Estimated by a model fitted to DFT

| formula | theory | remark | interfacial work of separation [J/m²] |
|---|---|---|---|
| Sn(100) on ZrO2(111) (baddeleyite structure) | surrogate r²SCAN+rVV10 | this method failed a lab check: a work of adhesion's change between two substrates | 0.46 |
| Immm CsO(011) with a P63/mmc YSF(0001) overlayer | surrogate r²SCAN+rVV10 | - | 0.51 |
| P6/mmm YSi2(11-20) with an I4/mcm Zr2Si(101) overlayer | surrogate r²SCAN+rVV10 | - | 2.65 |
| P63/mmc Tc(10-10) with a Cmcm YGe(111) overlayer | surrogate r²SCAN+rVV10 | - | 3.21 |
| K(110) on Mo2N(001) (anti-anatase structure) | surrogate r²SCAN+rVV10 | this method has passed no lab check, and failed one on pairs that react | 0.82 |
| R-3c GaF3(10-14) with a P63/mmc Cr2AlC(0001) overlayer | surrogate r²SCAN+rVV10 | this method failed a lab check: work of separation | 1.97 |
| Pbcn V2C(010) with a P63/mmc Ti2GaN(0001) overlayer | surrogate r²SCAN+rVV10 | - | 4.97 |
| P63/mmc Dy(0001) with a P-6m2 WN(0001) overlayer | surrogate r²SCAN+rVV10 | - | 5.35 |
| R-3c InF3(0001) with a P4/mmm FeNi(101) overlayer | surrogate r²SCAN+rVV10 | this method failed a lab check: work of separation | 1.29 |
| F-43m SiC(100) with a P6/mmm TiB2(10-11) overlayer | surrogate r²SCAN+rVV10 | this method failed a lab check: work of separation | 5.13 |
| Pm-3m KZnF3(110) with a P6/mmm AlB2(10-11) overlayer | surrogate r²SCAN+rVV10 | this method failed a lab check: work of separation | 1.18 |
| P63/mmc Ho(10-10) with a Pm-3m RuAl(100) overlayer | surrogate r²SCAN+rVV10 | - | 4.81 |
| Pm-3m SrMnO3(100) with a Cmc21 K2S3(010) overlayer | surrogate r²SCAN+rVV10 | - | 1.32 |
| P-3m1 La2O2Se(01-11) with a Fm-3m LiCl(100) overlayer | surrogate r²SCAN+rVV10 | - | 0.44 |
| Pnnm Zr2Se(010) with a Pnma TiSi(001) overlayer | surrogate r²SCAN+rVV10 | - | 3.04 |
| Ni(001)/tugarinovite-type MoO2(−101) interface | surrogate r²SCAN+rVV10 | this method has passed no lab check, and failed one on pairs that react | 2.15 |
| Pmn21 Cu2CdSiS4(010) with a Fm-3m CoSi2(111) overlayer | surrogate r²SCAN+rVV10 | this method failed a lab check: work of separation | 1.11 |
| Ca(001) on InTaO4(−111) (wolframite structure) | surrogate r²SCAN+rVV10 | this method failed a lab check: a work of adhesion's change between two substrates | 2.65 |
| C2/m TaTe2(20-1) on Fm-3m Pt(111) | surrogate r²SCAN+rVV10 | - | 1.6 |
| R-3m KTbS2(0001) with a F-43m GaAs(111)B overlayer | surrogate r²SCAN+rVV10 | - | 0.74 |
| Ibam Ti6Ge5(011) with a Cmcm NiB(110) overlayer | surrogate r²SCAN+rVV10 | - | 3.89 |
| P63/mmc La(0001) with a Fm-3m VN(100) overlayer | surrogate r²SCAN+rVV10 | - | 2.05 |
| Pnma NiSi(111) on P-62m Pd2Si(11-21) | surrogate r²SCAN+rVV10 | - | 3.17 |
| P63mc AlN(11-20) on P63mc ZnO(10-10) | surrogate r²SCAN+rVV10 | - | 2.21 |
| Pbcn CaNb2O6(100) with a P63/mmc LiNbO2(0001) overlayer | surrogate r²SCAN+rVV10 | - | 2.31 |
| Pd(111) on GeO2(100) (rutile structure) | surrogate r²SCAN+rVV10 | this method failed a lab check: a work of adhesion's change between two substrates | 0.73 |
| P63mc Ru7B3(10-10) on R-3c AlF3(01-12) | surrogate r²SCAN+rVV10 | this method failed a lab check: work of separation | 0.63 |
| R-3m TlSbTe2(0001) on Fm-3m PbTe(111) | surrogate r²SCAN+rVV10 | - | 0.73 |
| Pm-3m ErMg(110) on C2/m Nb6C5(11-1) | surrogate r²SCAN+rVV10 | - | 3.36 |
| Ir(111)/tugarinovite-type MoO2(010) interface | surrogate r²SCAN+rVV10 | this method has passed no lab check, and failed one on pairs that react | 1.83 |
| I4/mmm TiGa3(112) on Fd-3m LiGa(111) | surrogate r²SCAN+rVV10 | - | 1.3 |
| Fm-3m Li3Sb(111) with a R-3m B6O(0001) overlayer | surrogate r²SCAN+rVV10 | - | 1.53 |